Estimated by a model fitted to DFT

PbTiO<sub>3</sub>(100) [Pm-3m]/MnSe(100) [Fm-3m]; ML-r²SCAN+rVV10; work of separation: 1.3 J/m²
NbO(110) [Pm-3m]/NbSi<sub>2</sub>(0001) [P6<sub>2</sub>22]; ML-r²SCAN+rVV10; work of separation: 2.6 J/m²
Cu<sub>2</sub>SnTe<sub>3</sub>(101) [Imm2]/NbB(111) [Cmcm]; ML-r²SCAN+rVV10; work of separation: 2.3 J/m²
R-3m KErS2(0001) on R-3m MgAl2Se4(0001); ML-r²SCAN+rVV10; work of separation: 0.2 J/m²
Co(110) [Fm-3m]/BaNbO<sub>3</sub>(110) [Pm-3m]; ML-r²SCAN+rVV10; work of separation: 2 J/m²
Fm-3m CeO2(110) on I41/a BaAu2O4(112); ML-r²SCAN+rVV10; work of separation: 1.7 J/m²
Sr(0001) [P6<sub>3</sub>/mmc]/CoSi(110) [P2<sub>1</sub>3]; ML-r²SCAN+rVV10; work of separation: 2.1 J/m²
P63/mmc Zn(10-10) on I4/mmm ZrH2(112); ML-r²SCAN+rVV10; work of separation: 2.2 J/m²
SrHCl(001) [P4/nmm]/CaTe(100) [Fm-3m]; ML-r²SCAN+rVV10; work of separation: 0.2 J/m²
TiAlN<sub>2</sub>(110) [P4/mmm] [rock salt (100)]/BaSnO<sub>3</sub>(110) [Pm-3m]; ML-r²SCAN+rVV10 (remark: this method failed a lab check: work of separation); work of separation: 2.6 J/m²
Zr<sub>2</sub>Se(010) [Pnnm]/CaO<sub>2</sub>H<sub>2</sub>(0001) [P-3m1]; ML-r²SCAN+rVV10 (remark: this method failed a lab check: work of separation); work of separation: 0.8 J/m²
HoMg(100) [Pm-3m]/NdOBr(001) [P4/nmm]; ML-r²SCAN+rVV10 (remark: this method failed a lab check: work of separation); work of separation: 0.6 J/m²
YAg(111) [Pm-3m]/Pd(100) [Fm-3m]; ML-r²SCAN+rVV10; work of separation: 3.9 J/m²
Pt<sub>2</sub>Ge<sub>3</sub>(100) [Pnma]/Pt<sub>2</sub>Te<sub>3</sub>(0001) [R-3m]; ML-r²SCAN+rVV10; work of separation: 1.1 J/m²
BaMg<sub>2</sub>P<sub>2</sub>(0001) [P-3m1]/SbI<sub>3</sub>(0001) [R-3]; ML-r²SCAN+rVV10; work of separation: 0.4 J/m²
NbTe<sub>2</sub>(10-1) [C2/m]/Co(111) [Fm-3m]; ML-r²SCAN+rVV10; work of separation: 1.5 J/m²
NiF<sub>2</sub>(110) [P4<sub>2</sub>/mnm]/Te(10-10) [P3<sub>1</sub>21]; ML-r²SCAN+rVV10; work of separation: 0.3 J/m²
Pm-3m TmAu(110) on Cmcm FeAl6(111); ML-r²SCAN+rVV10; work of separation: 2.4 J/m²
PtSi(100) [Pnma]/Ni(110) [Fm-3m]; ML-r²SCAN+rVV10; work of separation: 4.2 J/m²
R-3m MoB2(01-12) on Immm Rb2PtS2(011); ML-r²SCAN+rVV10 (remark: this method failed a lab check: work of separation); work of separation: 1 J/m²
P-6m2 WC(11-20) on Cmcm BaPdS2(010); ML-r²SCAN+rVV10 (remark: this method failed a lab check: work of separation); work of separation: 1.4 J/m²
Pm-3m VRh3(100) on P21/c Pd7Se2(001); ML-r²SCAN+rVV10; work of separation: 4 J/m²
V<sub>3</sub>B<sub>4</sub>(001) [Immm]/VB(111) [Cmcm]; ML-r²SCAN+rVV10; work of separation: 5 J/m²
W(100) [Pm-3n]/C(100) [Fd-3m]; ML-r²SCAN+rVV10 (remark: this method failed a lab check: work of separation); work of separation: 4.7 J/m²